Approximate values from a learned model

When triclinic PdNF in P1̄, No. 2 is calculated with ML-HSE, the estimated energy band gap is 0.91 eV.
When monoclinic BiNi₂InSe₄F₂ in P2/m, No. 10 is calculated with ML-HSE, the estimated energy band gap is 1.21 eV.
We ran ML-HSE on rhombohedral Hf₁₂Zr₄CaRa₁₅O₄₈ in R3m, No. 160 and found that its estimated energy band gap is 5.24 eV.
We ran ML-HSE on CeMnSbO in P4/nmm and found that its estimated energy band gap is 1.30 eV.
We ran ML-HSE on Co3InAs in Pmmn and found that its estimated energy band gap is 0.00 eV.
When triclinic InCd₂ZnTe₃PS₆ in P1̄, No. 2 is calculated with ML-HSE06+D3, the estimated energy band gap is 1.64 eV.
When orthorhombic HfAsSe in Immm, No. 71 is calculated with ML-HSE, the estimated energy band gap is 0.00 eV.
We ran ML-HSEsol on tetragonal Sn₄Rb₂SI₈ in I4/m, No. 87 and found that its estimated energy band gap is 2.27 eV.
We ran ML-HSE on monoclinic Sn₂Bi₂O₇ in C2/c, No. 15 and found that its estimated energy band gap is 3.49 eV.
When orthorhombic Zr₁₆MnCa₁₅O₄₈ in Imm2, No. 44 is calculated with ML-HSE, the estimated energy band gap is 4.20 eV.
We ran ML-HSE06+D3 on tetragonal Sn₂Al₂O₇ in P4̄n2, No. 118 and found that its estimated energy band gap is 3.87 eV.
We ran ML-HSE on monoclinic OsCs₄O₄ in C2/m, No. 12 and found that its estimated energy band gap is 1.96 eV.
When monoclinic Cu₂Zr₃B₂Te₅ in Cm, No. 8 is calculated with ML-HSE, the estimated energy band gap is 0.00 eV.
When tetragonal Ga₂Mo₂Nb in P4/mbm, No. 127 is calculated with ML-HSE, the estimated energy band gap is 0.00 eV.
We ran ML-HSE on triclinic Ga₂ZnMg₈ in P1̄, No. 2 and found that its estimated energy band gap is 0.00 eV.
We ran ML-HSE on hexagonal SnTi₄GeC₂ in P6̄m2, No. 187 and found that its estimated energy band gap is 0.00 eV.